Approximate values from a learned model for materials that may not exist (not first-principles results).

Ti in the Ir matrix (T = 550 K) by ML-r²SCAN => free energy of segregation to grain boundaries -0.21 eV